1. AlSi2C2N in Pmn21, neutral N vacancy, N-rich: ML-r²SCAN ΔE$_f$ 5.6 eV
2. K$_2$Li$_2$MgZn$_3$As$_4$ in P2$_1$/m: ML-r²SCAN+rVV10 hole effective mass 0.5 mₑ
3. NiYBO4 in Pnma, (011) surface: ML-r²SCAN surface formation energy 1.2 J/m²
4. Sr$_5$Si$_3$ deposited on GaN(000-1): ML-r²SCAN with HSE06 band edges (remark: this method failed a lab check) n-type SBH 1.4 eV
5. K2Sn(SeO4)2 in R-3m: ML-HSE06 with spin-orbit coupling estimated E$_g$ 4.3 eV
6. Ca$_8$Ag$_2$Sn in C2/m: ML-r²SCAN bulk modulus K 26 GPa
7. MgYbMn2Bi2H2 in Pmma, (001) surface: ML-r²SCAN ionization energy 3.8 eV
8. CuNi$_6$IrPt$_6$Rh$_2$ in P-6m2: ML-r²SCAN plasma energy ħω_p 4.7 eV
9. P4/nmm CaHI(001) on I-42d AgAlTe2(110): ML-r²SCAN+rVV10 with HSE06 band edges VBM of the film relative to the substrate -1.2 eV
10. junction between Si$_{1-x}$Ge$_x$ (x = 0.5) and Si$_{1-x}$Ge$_x$ (x = 0.1875), strained to Si (001): ML-HSE06 + spin-orbit coupling (remark: this method failed a lab check) VBM of the first layer relative to the second layer 0.3 eV
11. Sr$_2$Hf$_5$Sc$_2$Sb$_2$O$_{20}$ in Pm: ML-r²SCAN shear modulus 86 GPa
12. ML Bi$_2$Se$_3$/NbC(100): ML-r²SCAN+rVV10 with HSE06 band edges (remark: this method failed a lab check) n-type SBH -0.9 eV
13. ML Sb$_2$Te$_3$/Cd(0001): ML-r²SCAN+rVV10 unrelaxed interfacial cleavage energy 0.5 J/m²
14. MgSb2 in I4/m, Si on Sb's site: ML-r²SCAN+rVV10 with HSE06 band edges (remark: further charges may be stable) (+1/0) defect level above the top of the valence band 0.2 eV
15. junction between Al$_{0.6875}$Ga$_{0.3125}$As$_{0.75}$P$_{0.25}$ and Al$_{0.625}$Ga$_{0.375}$As$_{0.125}$Sb$_{0.875}$, strained to InP (001): ML-HSE06 + spin-orbit coupling (remark: this method failed a lab check) VBM of the first layer relative to the second layer -0.8 eV
16. Pm-3m Ca3SnO(100) on P-3m1 SnS2(0001): ML-r²SCAN+rVV10 with HSE06 band edges VBM of the film relative to the substrate 2.4 eV
17. Y$_2$ScCrO$_6$ in P2$_1$/c: ML-r²SCAN+U bulk modulus K 191 GPa
18. monoclinic YTaO$_4$(001) covered by hexagonal CuS(0001): ML-r²SCAN+rVV10 with HSE06 band edges (remark: this method failed a lab check) n-type SBH 1.0 eV
19. Al$_2$Se$_2$IBr in Cm: ML-r²SCAN+rVV10 estimated E$_g$ 2.6 eV
20. ZnBeS$_2$ in Cm, point defect Va$_{S}$: ML-DD-RSH-CAM (remark: further charges may be stable) (0/−1) defect level above the top of the valence band 3.8 eV
21. InBiO$_3$ in R3c: ML-r²SCAN κ$_L$ (avg., isotopically pure, 300 K, r2SCAN-BTE) 4 W/mK
22. SmCoH4 in Cmcm: ML-r²SCAN shear modulus 59 GPa
23. Nb$_2$RhTe$_4$(001) in C2/m: ML-RPBE C adsorption energy (RPBE) 3.5 eV
24. ScAlCO in P6$_3$mc, point defect F$_{O}$, at the defect's most favorable μ limit: ML-r²SCAN with HSE06 band edges (remark: further charges may be stable) midgap formation energy 0.1 eV
25. Pd$_3$Pb deposited on CdZnTe$_2$(001): ML-r²SCAN specific interface energy γ$_i$ 0.5 J/m²
26. Co$_3$S$_8$ in R-3, interchange of one Co atom and one S atom, charge: 0: ML-r²SCAN energy required to interchange two atoms on nearby lattice sites 4.5 eV
27. junction between In$_x$Ga$_{1-x}$As (x = 0.6875) and Al$_{0.4375}$Ga$_{0.5625}$As$_{0.75}$Sb$_{0.25}$, strained to GaAs (001): ML-HSE06 + spin-orbit coupling (remark: this method failed a lab check) CBM of the second layer relative to the first layer 0.9 eV
28. K$_2$AlGaO$_4$ in Pna2$_1$: ML-HSE06 estimated E$_g$ 5.3 eV
29. junction between Ge and In$_{0.25}$Al$_{0.3125}$Ga$_{0.4375}$As, strained to Si$_{0.5}$Ge$_{0.5}$ (001): ML-HSE06 + spin-orbit coupling (remark: this method failed a lab check) VBM of the first layer relative to the second layer 0.7 eV
30. α-Al(100) grown on TiGeO$_4$(110) [I4$_1$/amd]: ML-r²SCAN+rVV10 (remark: this method failed a lab check) ideal work of separation 1.4 J/m²
31. Zr deposited on diamond(110): ML-r²SCAN specific interface energy γ$_i$ 2.3 J/m²
32. ScRhNiSn(111) in F-43m: ML-r²SCAN O adsorption energy (r2SCAN) -1.7 eV